Task: estimate the ML-r2SCAN+rVV10 result for C14H14Cl2CuN2O2 (space group P-1).
Answer: m$_h$ 15.7 m₀

Task: estimate the ML-r2SCAN+U result for Co$_3$(BO$_3$)$_2$ (space group P2$_1$2$_1$2).
Answer: m$_h$ 9.5 m₀